Surrogate-model predictions

Compound; Theory; Remark; Interface separation energy [J/m2]
rock-salt NaI(110) on orthorhombic CaZrO3(100); surrogate r²SCAN+rVV10; -; 0.6
Pnma Ir2Si(010) on Fddd Sc2S3(001); surrogate r²SCAN+rVV10; this method failed a lab check: work of separation; 1.3
cubic ZrN(100) on CrB-type TaB(111); surrogate r²SCAN+rVV10; -; 2.9
tetragonal Nb4O5(100) on hexagonal NbB2(0001); surrogate r²SCAN+rVV10; -; 3.8